Task: estimate the ML-r²SCAN+U result for triclinic Sr16Sc7ZrW8O48 (P1).
Answer: mean electron mass 1.24 m_e

Task: estimate the ML-r2SCAN result for Sc4AsSe2 (P321).
Answer: energy of formation -1.48 eV/atom

Task: estimate the ML-r2SCAN result for rhombohedral Ca2Si3O8 (R-3m).
Answer: mean electron mass 0.51 m_e

Task: estimate the ML-r²SCAN+D3 result for melt-quenched amorphous As46Se54 (at.%) (remark: a learned potential made the glass).
Answer: formation energy -0.01 eV/atom

Q: What does ML-r2SCAN give for RuGa on a GaAs (110) substrate?
A: The interface energy is 0.88 J/m².

Task: estimate the ML-r2SCAN result for YZn3 on an InAlP2 (001) substrate.
Answer: interface energy -0.31 J/m²

Q: What does ML-r²SCAN+rVV10 with HSE06 band edges give for NaCl (110) with an Au (111) overlayer?
A: The electron barrier is 3.57 eV.

Task: estimate the ML-r2SCAN result for the tetragonal CaLa15Y4 (001) surface (P4/mmm).
Answer: surface energy 0.72 J/m2

Q: What does ML-r²SCAN with HSE06 band edges give for MgIn on In2AsP(110) (remark: this method failed a lab check)?
A: The electron barrier is -0.15 eV.

Q: What does ML-r²SCAN+U+rVV10 give for hexagonal CsBeF3 (P63/mmc) (at 300 kelvin)?
A: The isotopically pure lattice thermal conductivity is 2.43 W/(m K).

Task: estimate the ML-r²SCAN with HSE06 band edges result for the Al_Zn defect in tetragonal HgZnS2 (P-4m2) (at the defect's most favorable μ limit) (remark: further charges may be stable).
Answer: formation energy with Fermi level in mid gap -0.32 eV

Task: estimate the ML-r²SCAN+rVV10, from the Fermi surface result for tetragonal BaMgBi2 (P-421m).
Answer: mean plasma frequency 3.01 eV

Task: estimate the ML-HSE06 result for CsSrScCl6 (I-4).
Answer: predicted band gap 5.55 eV

Q: What does ML-r²SCAN+rVV10 give for bilayer PbBi2Te2S2 (remark: this method failed a lab check)?
A: The work of separation is 0.291 J/m².

Task: estimate the ML-r²SCAN+U+rVV10 result for orthorhombic Cs2Cu2Cl5 (Ima2).
Answer: plasma frequency 1.17 eV

Task: estimate the ML-r²SCAN+rVV10 result for ZnTe (110) grown on BaZrO3 (100) (remark: this method failed a lab check).
Answer: work of separation 0.44 J/m²